Estimated by a model fitted to DFT

4H-SiC, complex of an interstitial F atom and B substituting for C at nearest-neighbour separation by ML-HSE06 => energy gain upon B_C(0) + F_i(+1) → B_C–F_i(+1) 2.17 eV